A machine-learned model estimated all of the following values to approximate the stated functional; they are not calculations or measurements. Some random noise has been added.

Modelling the Al_In substitutional defect directly beside an interstitial Ru atom in In2O3 (remark: all defects neutral) with surrogate HSE06, one finds that the defect-defect binding energy is about 0.7 eV.
Q: What is the surrogate r2SCAN segregation energy (minimum dopant energy over interface sites minus its energy within the semiconductor) for one Fe atom in an interstitial position located at the Si(110)/AuZn boundary (remark: an idealized interface)? A: -1.2 eV.
System: the nearest-neighbour configuration of an extra Mo atom between lattice sites and a substitutional Y atom in germanium; functional: surrogate HSE06; association energy (energy released on pairing, with all species neutral): 2.1 eV.
The surrogate r2SCAN+rVV10 value of the interfacial work of separation (both surfaces relaxed, impurity retained by the one that binds it more strongly) for TiN(001) on TiSi2(111) (C49 structure) with 1.0e15 atoms/cm² of P between them (remark: this method has passed no lab check, and failed one on pairs that react) is 1.4 J/m².
Evaluating the interfacial segregation energy (energy at the preferred interface site, taking the semiconductor interior as zero) for an interface between NbPt2 and Si(110) containing a single B atom replacing Si (remark: an idealized interface) with surrogate r2SCAN gives -0.25 eV.
The table lists the surrogate r2SCAN segregation energy (dopant energy at the best interface site minus that inside the semiconductor) for the Sb/Si(001) heterointerface hosting one Fe atom in an interstitial position (remark: an idealized interface) as -0.4 eV.
Within surrogate r2SCAN, the bulk-to-interface segregation energy for Sn occupying one Si site placed at the amorphous Al0.6Nd0.4O1.5-on-Si(001) interface (remark: an idealized interface; a learned potential made the glass) comes to -0.1 eV.
What does surrogate HSE06 give for the defect-pair binding energy (all species neutral, positive for attraction) of Sb substituting for Ge as a nearest neighbour of the Sr-on-Si substitution in SiGe, ordered as zinc blende (the real alloy is random)? about 1.7 eV.
The neutral-pair binding energy obtained with surrogate HSE06 for substitutional Co and the Mo_Si substitutional defect on neighbouring sites in silicon is about 1.46 eV.
The surrogate HSE06 result for the binding energy (drop in energy from two distant neutral defects to one neutral pair) of the 1NN complex of a vacant Se site with B on the W sublattice in bulk 2H-WSe2 is 1.4 eV.
